Surrogate-model predictions for materials that may not exist:

## monoclinic CsBi(CO3)2 (space group P21), neutral bismuth vacancy, under bismuth-rich conditions
ML-r2SCAN results
formation enthalpy: 6.6 eV